ML-r2SCAN and r2SCAN+rVV10 gives Mg₂TeS (P3m1) an optical reflectivity at photon energies below E_g of 0.127. ML-DFT-r2SCAN predicts that Nb3Fe10CoNiPt3 (P-6m2) has a resistivity × MFP along the best axis of 15.1 ×10⁻¹⁶ Ω m². ML-r2SCAN+rVV10 predicts that Ba₇BiPu₂O₂ (I4/mmm) has a reflectivity for light of wavelength 650 nm of 37.9 %. ML-DFT-r2SCAN predicts that Zn₄TeS₃ (P1) has a phonon cutoff frequency of 333 cm-1. ML-DFT-r2SCAN predicts that Sb₃MoFe₈ (P3m1) has a C13 of 78 GPa. ML-DFT-r2SCAN predicts that Pt₅Te₈ (I4/mmm) has a reflectance dip wavelength of 525 nm. ML-DFT-r2SCAN gives MnRu3 (Pm-3m) a F_vib including zero-point energy at 298 K of -13 meV per atom. ML-DFT-r2SCAN predicts that TaTiFe₄Ru₄Pt₂ (Amm2) has a crystallographic density D_x of 12.5 g/cc. ML-r2SCAN+rVV10 gives BSe₂ (P2₁/c) a bulk modulus −V(∂P/∂V) of 14 GPa. ML-r2SCAN+rVV10 shifted to the HSE06 gap predicts that BaZnCl4 (I41/a) has an α_dir(589 nm) of 0.0 per μm. ML-DFT-r2SCAN predicts that Ba₂GaAu₂ (C2/m) has an unscreened Drude plasma energy of 2.52 eV. ML-r2SCAN+rVV10 predicts that Li₄KCuSb₂ (R-3m) has a hole effective mass along the c axis of 2.62 m_e. ML-r2SCAN+rVV10 predicts that Ba₃PtBi₃ (C2/m) has an absorption cross section per particle volume (C_abs/V) for a small sphere immersed in water, 400 to 700 nm of 14.9 μm²/μm³. ML-DFT-r2SCAN gives Nb₃GaSi (Pmc2₁) a cohesive energy with SOC of 5.90 eV per atom. ML-DFT-r2SCAN gives CaPd₂Au₃ (R-3m) a mean sound speed of 2.05 km s⁻¹. ML-r2SCAN+rVV10 gives InTe2Rh2Se2 (P4/mbm) an interband imaginary permittivity ε″ at 2 eV of 17.5.